Learned estimates of DFT results for materials that may not exist.

With ML-RPBE, we obtain for the (121) surface of ScPt2In2 in Pmmn an energy of oxygen adsorption with the revised Perdew–Burke–Ernzerhof (RPBE) functional of -0.75 eV.

Calculations on the (01-18) surface of CaLu2S4 in R-3m with ML-BEEF-vdW, on RPBE's structures yield an E_ads(H) from BEEF-vdW of 1.15 eV.

Calculations on Ga9Zn2La3(001) in #71 with an ML model of the study of adsorption in HSE06 (starting from r2SCAN's structures) yield an OH adsorption energy (HSE06) of -1.11 eV.

Calculations on Y6PPtSe4S2(21-2) in #10 with ML-r²SCAN yield a ΔE_Cl* (r2SCAN) of -2.13 eV.

Calculations on Ni14Nb3TiTa2SbSe5(20-21) in #164 with ML-RPBE yield an energy of hydrogen adsorption with the revised Perdew–Burke–Ernzerhof (RPBE) functional of -0.47 eV.

With ML-r²SCAN, we obtain for the (10-11) surface of Mn3GaSbPd13 in P3m1 a ΔE_F* (r2SCAN) of -0.74 eV.

Calculations on the (001) surface of CrAg in Cmme with ML-r²SCAN yield a ΔE_H* (r2SCAN) of 0.18 eV.

With an ML model of the study of adsorption in HSE06 (starting from r2SCAN's structures), we obtain for MgPt(001) in #12 a HSE06 adsorption energy of S of -1.20 eV.

With ML-r²SCAN, we obtain for Ag5HfV6(010) in #65 a ΔE_ads(OH) at the r²SCAN level of -0.59 eV.

Calculations on BiAg3(001) in #59 with ML-RPBE yield an energy of hydrogen adsorption with the revised Perdew–Burke–Ernzerhof (RPBE) functional of 0.31 eV.

Calculations on Au3Ba3P2(100) in #63 with ML-RPBE yield an energy of oxygen adsorption with the revised Perdew–Burke–Ernzerhof (RPBE) functional of -1.00 eV.

With ML-BEEF-vdW, on RPBE's structures, we obtain for the (101) surface of Zr4BF in Imma a ΔE_OH* (BEEF-vdW) of -2.47 eV.

Calculations on Sn6Fe6Lu(0001) in #191 with ML-r²SCAN yield a ΔE_H* (r2SCAN) of -0.74 eV.

Calculations on AlGa2Ir(0001) in #194 with ML-r²SCAN yield a ΔE_ads(OOH) at the r²SCAN level of 2.56 eV.

With ML-r²SCAN, we obtain for the (011) surface of CoSiNi4GeH in Ima2 a ΔE_H* (r2SCAN) of -0.63 eV.

Calculations on CuIr2Hf(010) in #59 with an ML model of the study of adsorption in HSE06+D4 (starting from r2SCAN's structures) yield an adsorption energy of oxygen from HSE06 with the D4 dispersion correction of -0.35 eV.

Calculations on BiZrCaO5(110) in #2 with ML-RPBE yield an energy of hydrogen adsorption with the revised Perdew–Burke–Ernzerhof (RPBE) functional of -1.48 eV.

With ML-RPBE, we obtain for the (001) surface of Cs3(SH)S in P21/c an OH adsorption energy (RPBE) of 0.44 eV.

With an ML model of the study of adsorption in HSE06 (starting from r2SCAN's structures), we obtain for Ga2Ir3Ti(103) in #123 a H2O adsorption energy (HSE06) of -0.80 eV.

Calculations on Zn3RhZr4(112) in #123 with an ML model of the study of adsorption in HSE06+D4 (starting from r2SCAN's structures) yield an adsorption energy of hydrogen from HSE06 with the D4 dispersion correction of -1.22 eV.

Calculations on the (101) surface of ZrAl3Fe12 in I4/mcm with ML-r²SCAN yield a ΔE_N* (r2SCAN) of -1.69 eV.

With an ML model of the study of adsorption in HSE06 (starting from r2SCAN's structures), we obtain for Pd3In3Li4O4(102) in #129 a HSE06 adsorption energy of N of 1.31 eV.

With ML-RPBE, we obtain for the (110) surface of Ti2MoAl3 in Cmmm an energy of nitrogen adsorption with the revised Perdew–Burke–Ernzerhof (RPBE) functional of -1.43 eV.

Calculations on the (0001) surface of Ca2Te3 in R-3m with an ML model of the study of adsorption in HSE06+D4 (starting from r2SCAN's structures) yield an adsorption energy of hydrogen from HSE06 with the D4 dispersion correction of 0.40 eV.